{"formula": "NaNbO3", "sg": "P21/c", "case": "at 300 K", "xc": "ML-r2SCAN", "phonon thermal conductivity [W/(m·K)]": 2.30}
{"formula": "ferric arsenate", "sg": "No. 14", "case": "for T = 300 K", "xc": "ML-r²SCAN+U", "phonon thermal conductivity [W/(m·K)]": 4.4}
{"formula": "barium digermanate", "sg": "No. 15", "case": "for T = 300 K", "xc": "ML-r2SCAN", "phonon thermal conductivity [W/(m·K)]": 2.74}
{"formula": "Ba6Sc2W3O18", "sg": "No. 166", "case": "for T = 300 K", "xc": "ML-r2SCAN", "phonon thermal conductivity [W/(m·K)]": 3.49}